crystalline AlTc on amorphous Al2O3 was studied in ML-r²SCAN (remark: a learned potential made the glass), where its W_sep (unrelaxed) equals 2.06 J/m².
crystalline IrW on HfO2, with 2 O/nm² at the interface was studied in ML-r²SCAN (remark: a learned potential made the glass), where its W_sep (unrelaxed) equals 2.91 J/m².